# Predictions of a model fitted to DFT for possibly hypothetical materials (not calculations)

crystal & symmetry & case & method & remark & result \\
\hline
Sc3CoAu & Cmcm & - & ML-r²SCAN & - & estimated energy gap 0.00 eV \\
SiAs4S8 & I-4 & - & ML-r2SCAN+rVV10 & - & hole effective mass 1.94 m_e \\
VZr2B6 & R-3m & - & ML-r2SCAN+rVV10 & - & formation energy -0.98 eV/atom \\
Sc$_{7}$O$_{2}$N$_{5}$ & Immm & - & ML-HSE06 & - & estimated energy gap 0.00 eV \\
ZnFe$_{2}$O$_{4}$ (zinc iron oxide) & Fd$\bar{3}$m & (Fe_Zn + Zn_Fe) defect complex, charge: 0 & ML-r2SCAN+U & - & E$_{f}$ (close antisite pair) 0.59 eV \\
amorphous W48Al34In18 & - & - & ML-r²SCAN & a learned potential made the glass; the modulus is about 15% above a fully relaxed glass's & Young's modulus E 134 GPa \\
CoGeTe & Pbca & Te-site P (P$_\text{Te}$) & ML-r2SCAN with HSE06 band edges & further charges may be stable & ε(-/0) − E$_{v}$ 0.01 eV \\
CaC$_{4}$P$_{2}$H$_{4}$Cl$_{2}$ & C2/m & Cl-site S (S$_\text{Cl}$) & ML-HSE06 & further charges may be stable & ε(0/+) − E$_{v}$ 1.10 eV \\
Mn solute in Ag at 600 K & - & - & ML-r²SCAN & - & grain boundary segregation free energy -0.01 eV \\
Ba$_{x}$Sr$_{1-x}$ZrO$_{3}$ (x = 0.5)–AgNbO$_{3}$ heterointerface grown on NdScO$_{3}$(001) & - & - & an ML model of a dielectric-dependent hybrid with spin–orbit coupling & this method failed a lab check & conduction band lineup (AgNbO$_{3}$ measured from Ba$_{0.5}$Sr$_{0.5}$ZrO$_{3}$) -2.11 eV \\
two-layer CoAl$_{2}$Te$_{4}$ slab & - & - & ML-r2SCAN+rVV10 & this method failed a lab check & work of separation 0.254 J/m^2 \\
Ca$_{2}$RuO$_{7}$ & C2/c & - & ML-r2SCAN+rVV10 & - & formation energy -1.77 eV/atom \\